None of the values below was calculated or measured; each is a machine-learned estimate of what the named method would yield. Some random noise has been added.

The neutral-interstitial binding energy obtained with surrogate hybrid DFT (HSE06) for the dopant-decorated vacancy GaV in diamond cubic Si (Fd-3m) after capturing interstitial Au is about 5.39 eV.
In surrogate hybrid DFT (HSE06), the interstitial binding energy (relative to the existing neutral cluster and a distant neutral interstitial, positive if bound) associated with the Ni interstitial held at a vacancy whose nearest neighbours include one P in diamond cubic Si (Fd-3m, cubic) is about 3.68 eV.
The surrogate r²SCAN+rVV10 result for the film-substrate work of separation (including relaxation, with the impurity remaining on the surface where it is more stable) of Ni(111)/Ga$_2$O$_3$(0001) (corundum type) with P at a dose of 7.8e14 cm^-2 between film and substrate (remark: this method failed a lab check: a work of adhesion's change between two substrates) is 1.0 J/m2.
Surrogate hybrid DFT (HSE06) | a dopant-vacancy complex of composition P2S2V in Ge | total neutral-cluster binding energy | 7.6 eV
Our surrogate DFT (r2SCAN) estimate of the minimum segregation energy (interface minus semiconductor interior, at the most favourable site) for the ScTaO$_4$/SiGe(001) interface with a substitutional Sb atom (remark: an idealized interface; a learned potential made the glass) is -0.9 eV.
In this work, the interstitial-to-cluster binding energy for diamond-cubic germanium (Fd-3m) containing a single Mn interstitial attached to a vacancy with two Se on neighbouring lattice sites (remark: all defects neutral) at the surrogate hybrid DFT (HSE06) level is 2.67 eV.
[surrogate hybrid DFT (HSE06)] The pairing energy (neutral defects, energy cost of separating the pair) for substitutional Fe paired with interstitial C (Fe_Ge–C_i) in α-germanium is 2.4 eV.
Note that the surrogate hybrid DFT (HSE06) complex binding energy (positive = bound) for neutral defects for Sr on B's site next to interstitial Au in h-BN (P63/mmc) is 3.1 eV.
Note that the surrogate hybrid DFT (HSE06) binding energy (positive if they attract) (between neutral defects) for a H–Si defect pair (H_O–Si_Sn) in cassiterite (stannic oxide) is about 0.6 eV.
Evaluating the relaxed film-substrate work of separation for the Bi(0001)/anti-rutile-type Ti$_2$N(111) interface after the addition of 9.3e14 O atoms per square centimetre (remark: this method has passed no lab check, and failed one on pairs that react) with surrogate r²SCAN+rVV10 gives 0.6 J/m2.
We report the surrogate hybrid DFT (HSE06) pair binding energy (positive means attraction) for neutral defects for the nitrogen-hydrogen pair (N(i)–H(Si)) in zinc-blende SiGe (ordered alloy structure) as 2.31 eV.
The surrogate hybrid DFT (HSE06) result for the E_bind (positive = bound) for neutral pair from neutral constituents of Cu on Ge's site next to Ga on Ge's site in zinc-blende SiGe (F-43m, an ordered alloy) is about 0.37 eV.
Within the surrogate DFT (r2SCAN) approximation, the relaxed work of separation (cost per unit area of detaching the film, with the impurity on the more favourable face) for Pt(111) deposited over 1.2e15 O atoms per square centimetre on Ga-terminated 211 MAX-type Ti$_2$GaC(0001) (remark: not checked against measurements) takes the value 0.6 J/m2.
For the association energy (positive means attraction) for neutral pair from neutral constituents of the Cl interstitial neighboring Bi incorporated on the Be sublattice (Cl_i–Bi_Be) in bromellite (beryllium monoxide), surrogate hybrid DFT (HSE06) yields 5.0 eV.
Within the surrogate r²SCAN+rVV10 approximation, the relaxed work of separation (cost per unit area of detaching the film, with the impurity on the more favourable face) for Pb(001) in contact with Sn-terminated 211 MAX-type Zr$_2$SnC(0001) across an interface containing H at a dose of 7.3e14 cm^-2 (remark: this method has passed no lab check, and failed one on pairs that react) takes the value 0.75 J/m2.
Method: surrogate DFT (r2SCAN); property: dopant segregation energy; structure: an extra Ta atom between lattice sites at the interface of BaGe$_6$ (relaxed from COD 4341768) on Si(110) (remark: an idealized interface); value: -1.09 eV.
The table lists the surrogate hybrid DFT (HSE06) E_bind (energy cost of separating the pair) for neutral pair from neutral constituents for the Sb(Si)–Pd(i) complex in zinc-blende Si0.5Ge0.5 (an ordered alloy) as about 0.6 eV.
The predicted neutral-pair binding energy (positive when the pair is more stable than its separate neutral parts) for a single C atom replacing S and an extra Fe atom on the monolayer on neighbouring sites in ML WS$_2$, using surrogate hybrid DFT (HSE06), is 3.0 eV.
